Crystal; Symmetry; Method; Effective mass of electrons [m₀]
SnSeS; R3m; ML-r2SCAN; 0.40
Sr2CeO4; Pbam; ML-r2SCAN; 39
KTi(SN4)2; P-3, trigonal; ML-r2SCAN+U; 4.0
Tl2Cu2As3PS8; P-1, triclinic; ML-r2SCAN; 1.13
RbLi3SnO4; P222, orthorhombic; ML-r2SCAN; 0.51
CsAsSi3O8; P1, triclinic; ML-r2SCAN+U; 1.58
KBa2Y2O4(YO3); Pmn21, orthorhombic; ML-r2SCAN; 0.80
K2ScNpSe4; P2/m, monoclinic; ML-r2SCAN+rVV10; 0.59
Ca4O3Cl9; P1; ML-r2SCAN; 29
C38H30Ge2O2Pt; P-1; ML-r2SCAN+rVV10; 7.3
PmAlO3; Pnma; ML-r2SCAN; 0.92
Ca2YMoO6; P-3m1, trigonal; ML-r2SCAN+U+rVV10; 1.59
CsTmHgS3; Cmcm, orthorhombic; ML-r2SCAN+rVV10; 0.35
MgRuSbO6; P42nm; ML-r2SCAN; 2.21
Ba2MgAl8S15; Pnnm, orthorhombic; ML-r2SCAN; 0.62
Rb5AuP2; P63/mmc, hexagonal; ML-r2SCAN+rVV10; 0.29